Output of a DFT surrogate for known or invented materials:

[ML-DFT (r2SCAN)] ZrAl2O5 in Pnma: mean lattice thermal conductivity with one isotope of each element at 300 K by the Boltzmann equation in r2SCAN = 7.9 W/(m K)